formula & symmetry & method & static dielectric constant \\
\hline
ZnGa9As9S & R3m & ML-r²SCAN and r²SCAN+rVV10 & 13.0 \\
CsKCo4S6 & R-3m & ML-r2SCAN meta-GGA & 11.3 \\
As₂GeO₈Pb & C2/c & ML-r2SCAN meta-GGA & 17.6 \\
In2BAsSe3 & P-1 & ML-r²SCAN+rVV10 & 11.6 \\
RhSb₂ & P2₁/c & ML-r2SCAN meta-GGA & 36.5 \\
Bi₂O₄Sn & Fd-3m & ML-r²SCAN0 & 26.8 \\
NiO₃Si & R-3 & ML-PBEsol+U & 10.4 \\
Cs6K3Mo10Cl21O22 & R3 & ML-r²SCAN+U and HSE06 & 6.13 \\
Ba₂N₅ReZr & Pnma & ML-r2SCAN meta-GGA & 24.5 \\
GaHO₂ & R3m & ML-r2SCAN meta-GGA & 8.6 \\
CdMn₄O₁₂Si₃Sr & Pnma & ML-r²SCAN+U and HSE06 & 11.2 \\
Ge₄SnTe₁₀Tl₂Zn & P-1 & ML-r²SCAN, with PBEsol+U's ε∞ & 28.0 \\
MnTiO3 & Cc & ML-r²SCAN+U, with HSE06's ε∞ & 29.5 \\
Nb₂O₁₀TiW & P2₁/m & ML-r²SCANh & 41.8 \\
Sm2CrO6 & C2/c & ML-HSE06 hybrid DFT & 15.1 \\
BaO₆Ta₂ & P-31m & ML-r2SCAN meta-GGA & 16.0 \\